Output of a DFT surrogate for real and hypothetical materials (not simulated directly):

| Crystal | Symmetry | System | Method | Solution energy referenced to the solute's elemental chemical potential [eV] |
|---|---|---|---|---|
| Pd | Fm-3m | dilute Mn solute | ML-r2SCAN meta-GGA | -1.6 |
| W | Pm-3n | dilute Cr solute | ML-r2SCAN meta-GGA | 0.4 |